Surrogate-model predictions

cuprite Cu2O, Mg_Cu substitutional defect as a nearest neighbour of Be occupying one Cu site by ML-estimated HSE06 → binding energy (positive if they attract) (Fermi level at mid-gap) -0.36 eV
diamond cubic Si, extra Mn atom between lattice sites next to an interstitial H atom by ML-HSE06 → binding energy for all-neutral constituents 2.22 eV
m-ZrO2, Ni substituting for Zr with substitutional N on the O site as its nearest neighbour by ML-predicted HSE06 → binding energy of the pair in charge state +2 3.14 eV
2H-WSe2, one P atom in place of a host W atom directly beside the Cd_W substitutional defect by estimated HSE06 → binding energy of the complex formed via Cd_W(0) + P_W(-1) → Cd_W–P_W(-1) 0.73 eV
Si2N2O (space group Cmc21), Si monovacancy as a nearest neighbour of La at a site normally held by Si by ML-HSE06 → binding energy of the -3 complex 0.72 eV
crystalline InGaZnO4, with Ga and Zn ordered in rows, Ba on the Ga sublattice immediately neighbouring substitutional In on the O site by surrogate HSE06 → binding energy at E_F = the valence band's top 2.07 eV
zinc-blende InP, germanium in place of one indium atom paired with a S_P substitution by surrogate HSE06 → binding energy when E_F lies at mid-gap -0.57 eV
wurtzite GaN (space group P63mc), As on N's site next to interstitial Ni by ML-estimated HSE06 → pair binding energy (As_N(0) + Ni_i(+2) → As_N–Ni_i(+2)) 0.38 eV
In0.5Ga0.5As, with In and Ga in alternate (001) planes (the real alloy is mostly random), Li on Ga's site next to Sr on In's site by ML-estimated HSE06 → equilibrium binding energy at the conduction band's bottom -0.57 eV
antiferrodistortive SrTiO3, F on O's site next to interstitial F by ML-estimated HSE06 → fixed-charge binding energy (q = +2) 0.1 eV
cubic GaAs, nearest-neighbour pair of the Si-on-Ga substitution and a single Fe interstitial by ML-estimated HSE06 → defect-pair binding energy for Si_Ga(+1) + Fe_i(+1) → Si_Ga–Fe_i(+2) -0.33 eV
rutile GeO2, interstitial H next to Zr at a site normally held by Ge by ML-predicted HSE06 → binding energy (positive if they attract) (Fermi level at the conduction band's bottom) 0.14 eV
rhombohedral LaAlO3, nearest-neighbor pair of C in place of one Al atom and an Al_O substitution by ML-estimated HSE06 → binding energy (Fermi level at the valence band's top) 0.76 eV
zinc-blende ZnSe (space group F-43m), Re_Zn-V_Zn complex by surrogate HSE06 → pair binding energy at total charge -2 0.23 eV
θ-Al2O3, Y substituting for Al directly beside one Be atom in place of a host Al atom by ML-predicted HSE06 → binding energy of the pair in charge state -1 0.24 eV
HfZrO4 (space group Pc), complex of Cd substituting for Zr and an extra, interstitial Be atom, an ordered alloy by estimated HSE06 → binding energy of the complex formed via Cd_Zr(-1) + Be_i(+2) → Cd_Zr–Be_i(+1) 0.89 eV
4H-SiC, B substituting for C next to a Cr_C substitution by ML-estimated HSE06 → binding energy associated with B_C(0) + Cr_C(+2) → B_C–Cr_C(+2) 0.71 eV
w-AlN, zirconium atom occupying an aluminum lattice site next to a vanadium interstitial by ML-HSE06 hybrid DFT → E$_{bind}$ for (Zr$_{\mathrm{Al}}$-vanadium$_{\mathrm{i}}$)$^{+2}$ formed from Zr$_{\mathrm{Al}}^{+1}$ + vanadium$_{\mathrm{i}}^{+1}$ (positive = bound) 0.03 eV
monoclinic HfO2, Cd_Hf substitution paired with tungsten substituting for hafnium by ML-estimated HSE06 → binding energy of the neutral pair 5.22 eV
SiGe, ordered as zinc blende (the real alloy is random), complex of the Si vacancy and Al on the Si sublattice at nearest-neighbour separation by estimated HSE06 → binding energy (positive if they attract) (Al_Si(-1) + v_Si(-2) → Al_Si–v_Si(-3)) -0.34 eV
β-Ga2O3, first-neighbour pair formed by the Co_i defect and an extra Li atom between lattice sites by estimated HSE06 → stabilization energy of the pair in Co_i(+1) + Li_i(+1) → Co_i–Li_i(+2) -0.28 eV
wurtzite BeO (space group P63mc), Mg on Be's site next to interstitial vanadium (V, which isn't a vacancy) by estimated HSE → complex binding energy (EF at the CBM, energy released on pairing) 0.05 eV
rutile TiO2 (space group P42/mnm), first-neighbour pair formed by the Ga_O substitutional defect and one Y atom in place of a host Ti atom by surrogate HSE06 → energy released by the reaction Ga_O(0) + Y_Ti(-1) → Ga_O–Y_Ti(-1) 0.12 eV
cubic BAs, nearest-neighbor pair of tantalum on the boron site and silicon in place of one boron atom by ML-HSE06 → binding energy, neutral complex from neutral partners 0.17 eV
h-BN, La_B-O_i pair by estimated HSE06 → binding energy (positive if they attract) (Fermi level at mid-gap) 2.02 eV
2H-WS2 (space group P63/mmc), nearest-neighbor pair of a Cu interstitial and Nb on the W site by ML-HSE06 → binding energy (Fermi level at the valence band's top) 0.64 eV
beta-Si3N4, Ge on Si's site next to interstitial Mn by ML-estimated HSE06 → binding energy (positive if they attract) (Ge_Si(-2) + Mn_i(0) → Ge_Si–Mn_i(-2)) 0.82 eV
alpha-quartz SiO2, Mg substituting for Si directly beside Sc substituting for Si by ML-estimated HSE06 → binding energy of the -3 complex -1.95 eV
C (space group Fd-3m), nearest-neighbor pair of interstitial hydrogen and sodium at a carbon site by estimated HSE06 → neutral complex dissociation energy 4.3 eV
diamond-cubic Ge, nearest-neighbour pair of substitutional Se on the Ge site and interstitial N by ML-estimated HSE06 → binding energy (positive if they attract) (between neutral defects) 1.46 eV
wurtzite ZnO, F_O-N_i pair by ML-estimated HSE06 → binding energy associated with F_O(+1) + N_i(-1) → F_O–N_i(0) 1.16 eV
bixbyite In2O3 (space group Ia-3), Lu substituting for In paired with Ti replacing an In atom by ML-predicted HSE06 → complex binding energy, Lu_In(0) + Ti_In(+1) → Lu_In–Ti_In(+1) 0.07 eV